Machine-learning estimates, not calculations

Ag5SbS4(010) on top of RbLaS2(0001) was studied in estimated r2SCAN+rVV10, where its work of separation equals 0.2 J/m².
Within estimated r2SCAN+rVV10, PtIn2(111) on top of Ag(110) is found to have a work of separation of 2 J/m².
Fd-3m LaMg2(100) on P6/mmm TaB2(10-12) was studied in estimated r2SCAN+rVV10, where its work of separation equals 3.5 J/m².
Within estimated r2SCAN+rVV10, Pm-3m TaIr3(100) on Im-3m Li(100) is found to have a work of separation of 3.4 J/m².
Th(100) on top of Nb5B6(010) was studied in estimated r2SCAN+rVV10, where its work of separation equals 3.4 J/m².
Within estimated r2SCAN+rVV10, Zr5Te6(10-10) on top of Ti(10-10) is found to have a work of separation of 2.5 J/m².
Within estimated r2SCAN+rVV10, the Sr(111)–Ti2N(110) (anti-rutile type) interface (remark: this method has passed no lab check, and failed one on pairs that react) is found to have a work of separation of 1.6 J/m².
Within estimated r2SCAN+rVV10, PrPt2(110) on top of NbB2(0001) is found to have a work of separation of 4.3 J/m².
Within estimated r2SCAN+rVV10, Pmn21 Cu2CdSiSe4(010) on P-62m SrAs(10-10) is found to have a work of separation of 0.9 J/m².
Fd-3m LaRu2(111) on Pm-3m KMgF3(100) was studied in estimated r2SCAN+rVV10 (remark: this method failed a lab check: work of separation), where its work of separation equals 0.6 J/m².
Ni2In3(0001) on top of TaB2(10-11) was studied in estimated r2SCAN+rVV10, where its work of separation equals 1.9 J/m².
Within estimated r2SCAN+rVV10, LaCd(111) on top of In2Si2O7(110) (remark: this method failed a lab check: work of separation) is found to have a work of separation of 2.3 J/m².
I41/a CaZnF4(101) on Fd-3m Si(110) was studied in estimated r2SCAN+rVV10, where its work of separation equals 1.7 J/m².
Within estimated r2SCAN+rVV10, CaBr2(110) on top of AlPO4(0001) is found to have a work of separation of 1.1 J/m².
Within estimated r2SCAN+rVV10, NbGa3(001) on top of ZrSi2(001) is found to have a work of separation of 2.9 J/m².
YB6(110) on top of Sc5Si3(10-10) was studied in estimated r2SCAN+rVV10, where its work of separation equals 3.8 J/m².